Values estimated by a neural network for materials that may not exist (not calculations)

formula  symmetry  method  effective mass of electrons [m0]
potassium zirconium copper chloride KZrCuCl10  Cc  ML-r2SCAN+rVV10  6.8
zinc beryllium selenide ZnBeSe2  I-42d  ML-r2SCAN, without spin-orbit coupling, over all directions  0.30
AsGaTe  Pm  ML-r2SCAN+rVV10  0.33
N14F24LiP  P-1  ML-r2SCAN+rVV10  16.7
zinc indium vanadium oxide Zn2InV3O11  P-1  ML-r2SCAN  6.6
Ba3SeO6  C2/m  ML-r2SCAN  0.67
Ga2Mg3Si4O14  C2/c  ML-r2SCAN+U  0.43
CsK2PdO4  I-4m2  ML-r2SCAN  10.5
BaMgP2W3O12  P2_12_12_1  ML-r2SCAN  4.9
RbPbCl3  Pnma  ML-r2SCAN  0.67
Na6SeS5  P31m  ML-r2SCAN+rVV10  0.49
InNa4SbCl12  P4/mmm  ML-r2SCAN+rVV10  1.22